Estimated by a model fitted to DFT

1. monoclinic HfO2 [P21/c], Sn on Hf's site next to interstitial K: ML-predicted HSE06 binding energy (positive if they attract) (Sn_Hf(-2) + K_i(+1) → Sn_Hf–K_i(-1)) 0.8 eV
2. 4H-SiC, gold substituting for carbon adjacent to sulfur substituting for carbon (AuC–SC): ML-predicted HSE06 binding energy (positive if they attract) (Au_C(+1) + S_C(+2) → Au_C–S_C(+3)) -0.43 eV